Properties predicted by machine learning for known or invented materials.

We ran ML-r2SCAN meta-GGA on monoclinic Cd₂Ru₃O₈ in #12 and found that its shear elastic modulus is 39.6 GPa.